This document contains no calculations or measurements, only machine-learned estimates of what each named method would give. Some random noise has been added.

The value we adopt for the surrogate DFT (r2SCAN) best-site segregation energy (interface minus semiconductor interior) of ZrNi3 (relaxed from COD 1523228) on Si(001) with the Li_i defect at the interface (remark: an idealized interface) is about -0.8 eV.
The surrogate hybrid DFT (HSE06) number for the complex binding energy (neutral pair from neutral constituents, > 0 is attractive) of the C_In–Bi_O pair in cubic In₂O₃ is 3.0 eV.
Our surrogate hybrid DFT (HSE06) estimate of the binding energy of the complex (positive = bound) for neutral pair from neutral constituents for a calcium–vacancy defect pair (Ca(Ge)–V(Si)) in zinc-blende Si0.5Ge0.5 (F-43m, no. 216, alloy in an ordered configuration) is about 3.2 eV.
Here the binding energy (positive if they attract) (between neutral defects) for a defect pair of a vanadium interstitial and sulfur substituting for silicon in zinc-blende SiGe (atomically ordered alloy) is given by surrogate hybrid DFT (HSE06) as 1.6 eV.
Going by surrogate DFT (r2SCAN), the segregation energy per atom (most stable interface position minus a position inside the semiconductor) for one hafnium atom in an interstitial position at an interface site in the YH2/Si(001) stack (remark: an idealized interface) should be -1.4 eV.
This section concerns Si on O's site next to interstitial B in wurtzite ZnO (P63mc), whose binding energy (neutral defects, isolated defects minus complex) in surrogate hybrid DFT (HSE06) is 2.0 eV.
